# Learned estimates of DFT results for possibly hypothetical materials (not calculations)

According to ML-r²SCAN with hybrid band edges, the amorphous Mg2Ca2N5/GaN interface (remark: a learned potential made the glass; this method failed a lab check) has an electron injection barrier of 0.33 eV.

According to ML-HSE06 with spin-orbit coupling where it matters, averaged at 300 K, over all directions, rhombohedral Cd5TeSe4 [R3] has an average effective mass of holes with the HSE06 hybrid functional of 0.70 m_0.

According to ML-HSE06 + SOC, the Al0.3125Ga0.6875As0.5625P0.4375/GaAs0.625P0.375 interface grown on GaAs(001) (remark: this method failed a lab check) has a conduction band step from Al0.3125Ga0.6875As0.5625P0.4375 to GaAs0.625P0.375 of -0.03 eV.

According to ML-r²SCAN, hexagonal La2Pd3Sb [P63/mmc] has a modulus of elasticity in shear of 30.9 GPa.

According to ML-r²SCAN, the V–Ir exchange defect in cubic VIrZn2 [F-43m] (charge: 0) has a swap energy ΔE_swap for two nearby atoms of 0.81 eV.

At the ML-r²SCAN level, rhombohedral Tl10Si2Pt5S14 [R-3] shows an ε(0) of 23.5.

According to ML-r²SCAN, monoclinic Ca2Au2Ag [C2/c] has a predicted electronic band gap of 0.00 eV.

According to ML-r²SCAN, monoclinic Zn2PtGeN4 [Pc] (temperature: 300) has a direction-averaged phonon thermal conductivity of the isotopically pure crystal at room temperature from the Boltzmann transport equation with r2SCAN of 34 W m⁻¹ K⁻¹.